Machine-learning estimates, not calculations

- HfO2 (Pca21), W_Hf substitutional defect immediately neighbouring a single Si atom replacing Hf: surrogate HSE06 binding energy for Si_Hf(-2) + W_Hf(-3) → Si_Hf–W_Hf(-5) -0.41 eV
- α-quartz SiO2 (P3221), complex of a vacant silicon site and interstitial hydrogen: ML-predicted HSE06 binding energy with the Fermi level at the valence band's top 1.47 eV